Estimates, from a fitted model

MoAg displays an ML-estimated characteristic Debye temperature of 330 K.

Update: SrCaSO (P6₃mc, no. 186) ML-estimated band gap is 4.18 electronvolts.

The ML-estimated resistivity of Sr₃Co₄Pb₁₃ is close to 64 μΩ cm.

Mn₂Bi₀.₀₉As₀.₉₁ has an ML-estimated electrical resistivity of 328 μΩ cm.

The tabulated ML-estimated volume per atom of Fe₃Ge₃O₁₂V₂ is 10.74 Å³ per atom.

IIRC the ML-estimated enthalpy of formation of YGaF₆ is around -3.72 eV/atom.

Lab notebook, p. 12: Tb₃NC, ML-estimated Young's modulus = 170 GPa

-- ML-estimated refractive index n of LiGdSi₂O₆ is 1.71

# room-temperature ML-estimated enthalpy of formation for BeCd₃O₄ (I4̄2m, no. 121)
value = '-1.70 eV/atom'

Ti₀.₈Si₀.₂TlS₂: ML-estimated band gap = 0.48 electron volts

Mg₀.₉Ca₀.₁O has a room-temperature ML-estimated high-frequency dielectric constant of 3.04.

BiSbTeS₂ datasheet
ML-estimated dielectric constant (typ.): 136

It is known that Bi₂Ti₂SeO₁₀ has an ML-estimated shear modulus of 46.7 GPa.

In contrast, K₆Ni₆HOF₁₇ has an ML-estimated atomic volume of 13.02 Å³.

IIRC the ML-estimated band gap energy of ZnIn₂GeP₄ is around 1.4 eV.

BVFe₂ has an ML-estimated thermal conductivity k of approximately 55 W/(m K).